an anti-PbCl2-type Cs<sub>2</sub>S (001)/monoclinic In<sub>2</sub>Ge<sub>2</sub>O<sub>7</sub> (010) stack was studied in ML-r2SCAN+rVV10 with HSE06 band edges, where its E<sub>v</sub>(Cs<sub>2</sub>S) - E<sub>v</sub>(In<sub>2</sub>Ge<sub>2</sub>O<sub>7</sub>) equals 2.68 eV.
Zn<sub>2</sub>Pt<sub>3</sub>In (space group P-3m1) was studied in ML-DFT-r2SCAN, where its Drude plasma frequency equals 7.45 eV.
Within ML-DFT-HSE06, Si<sub>3</sub>Bi<sub>2</sub>Te<sub>12</sub>As<sub>4</sub> (space group C2) is found to have a predicted bandgap of 1.12 eV.
CsSb<sub>3</sub>Se<sub>5</sub> (space group P2<sub>1</sub>/c) was studied in ML-r2SCAN+rVV10, where its static dielectric constant κ equals 28.6.
Sc<sub>2</sub>Ir<sub>3</sub>Zn (space group Cmmm) was studied in ML-DFT-r2SCAN, where its modulus of elasticity in shear equals 85 GPa.
Within ML-DFT-r2SCAN, amorphous ZnO–P<sub>2</sub>O<sub>5</sub>–SiO<sub>2</sub> (60.1 mol% ZnO, 15.6 mol% P<sub>2</sub>O<sub>5</sub>, 24.3 mol% SiO<sub>2</sub>) (remark: a learned potential made the glass) is found to have a DC dielectric constant of 7.6.
the Si–Nd<sub>0.8</sub>Sr<sub>0.2</sub>O<sub>1.4</sub> interface was studied in ML-r2SCAN with hybrid band edges (remark: a learned potential made the glass; this method failed a lab check; 4f levels left out), where its E<sub>c</sub>(Nd<sub>0.8</sub>Sr<sub>0.2</sub>O<sub>1.4</sub>) - E<sub>c</sub>(Si) equals 1.42 eV.
Within ML-DFT-r2SCAN, FrNa2InGaSn4Au (space group P-1) (temperature: 300) is found to have a Tr(κ<sub>L</sub>)/3 of the isotopically pure material at 300 K (BTE, r2SCAN functional) of 0.48 W/mK.
crystalline RuW on amorphous HfO2 was studied in ML-DFT-r2SCAN (remark: a learned potential made the glass), where its work of adhesion W<sub>ad</sub> for rigid separation equals 2.66 J/m2.
Within ML-RPBE, SrPdGa (101) (space group Pnma) is found to have an adsorption energy of CH<sub>3</sub> calculated with the RPBE functional of 0.77 eV.
CsCuZrSe<sub>3</sub> (space group Cmcm) was studied in ML-DFT-r2SCAN, where its bulk modulus equals 36.8 GPa.
Within ML-r2SCAN+rVV10, Cl4 Mg1 O2 U1 (space group C2/m, #12) is found to have a m<sub>e</sub>* of 24.6 m0.